Estimates, from a fitted model

Columns: ML-estimated characteristic Debye temperature [K]; ML-estimated room-temperature thermal conductivity [W/(m K)]
EuP₂₀Mo₄ = 456 6.3
Zr₂Ge₀.₇Si₀.₃ = 390 23
BaCu2GeS2Se2 = 263 0.79
PtReAl = 321 15
Hf₂.₆₈Ni₂Sn₀.₃₂ [P4₂/mnm, No. 136] = 285 11
Hf₇MoSe₁₆ = 194 3.5
La3Pt [Pnma] = 147 2.1
V₄Re₂Te₈ = 167 2.2
Ba₀.₈₉Ir₄Pt₀.₂Al₁₁.₈ = 375 11
Sc(NiAs)₆ = 348 10
Zr₀.₆₂Ce₀.₃₈O₂ = 492 5.1
Rb₃LaO = 102 3.0
Ar₀.₂₅In₀.₇₅ = 160 18
Ca₂Cu₂NbO₈Pr = 452 2.5
SrAgAs0.34P0.66 = 254 1.9
BaCo₂Sb₂ = 247 11
La3Mn2Cr2N3 = 322 3.7
BaEr₂Be₂O₇ = 433 2.3
TbAl2C = 482 28
SrPt₂P₂ = 252 18
PrMn₃Cr₂Ir₂O₁₂ = 437 3.6
HoCu₂.₀₁Ga₉.₉₉ = 302 27
Bi(O3Rh)4 = 418 4.5
BFeBi = 284 12